## TaIr3(100)/WC(10-10), fit 3
ML-r2SCAN+rVV10 results
remark: this method failed a lab check
work of separation: 5.84 J m⁻²

## Cs2Ba2Ge9PbAu4 in P-1, Ba migration by the vacancy mechanism, charge: 2, path: the easiest
ML-r2SCAN on a learned potential's paths results
activation energy for migration: 1.54 eV